compound  method  valence offset (film less substrate) [eV]
BeP₂(111̄)/YF₃(101) heterointerface  ML-r²SCAN+rVV10 with HSE06 band edges  6.4